Estimates, from a fitted model

# ML-estimated direct gap [eV]; ML-estimated total thermal conductivity [W/(m K)]; ML-estimated static dielectric constant; ML-estimated bulk modulus K [gigapascals]; ML-estimated formation enthalpy per atom [eV/atom]
N2O6Pt 3.11 4.3 5.2 25 -0.30
BaCdSb<sub>4</sub>Te<sub>8</sub> 0.62 0.49 83 33 -0.41
SnICl 2.92 0.67 30.7 22 -0.81
BaBi<sub>2</sub>S<sub>4</sub> 1.71 0.68 40.9 31 -0.92
Zn<sub>0.21</sub>Cd<sub>0.79</sub>O 2.20 4.4 18.0 150 -1.41
CoFe2S4 0.77 4.1 15.7 79 -0.56
SeO 3.50 3.7 8.1 19 -0.55
SrZn<sub>2</sub>P<sub>1.98</sub>As<sub>0.02</sub> 1.72 5.0 15.9 67 -0.82
Fe0.44V1.56S3 0.58 2.8 17.8 80 -1.03
BiGa2Se4 (space group P4/nnc) 1.85 1.1 18.1 26 -0.62
Cs<sub>2</sub>SeBr<sub>6</sub> (cesium hexabromoselenate) (space group P2<sub>1</sub>/c) 2.62 0.48 7.7 14 -1.08
YO<sub>12</sub> (space group Fm-3m) 2.21 1.5 6.1 19 -0.50
CsNa<sub>2</sub>La<sub>3</sub>Te<sub>2</sub>Se<sub>4</sub> 2.65 1.1 12.4 31 -1.85
MnGaO2 2.85 12 12.5 140 -2.02
Mg5Ag18CdSe15 1.20 0.30 13.6 53 -0.47
Nd<sub>2</sub>As<sub>0.01</sub>O<sub>2.99</sub> 5.44 3.1 22.7 140 -3.76
Sr<sub>3</sub>N<sub>2</sub> (strontium nitride) (space group Ia-3) 1.56 2.5 15.4 61 -0.69
Ga<sub>3</sub>IrP<sub>3</sub> 1.66 6.1 18.1 110 -0.60
Mg3SiO5 7.28 7.9 7.4 140 -3.21
Sn<sub>0.9</sub>In<sub>0.1</sub>S 1.29 0.74 42.3 33 -0.49
Eu<sub>0.04</sub>Y<sub>1.96</sub>Be<sub>2</sub>SiO<sub>7</sub> 7.07 5.4 10.3 180 -3.54
La0.51Bi1.49S3 1.39 0.65 57 49 -0.84
K<sub>2</sub>Co<sub>3</sub>Te<sub>4</sub> 0.69 1.7 11.8 24 -0.49
AuSCl 2.36 1.3 7.6 20 -0.19